Ba2Ca2Ge3P6O25 (P-1) by ML-r2SCAN meta-GGA => r2SCAN electronic dielectric constant 2.9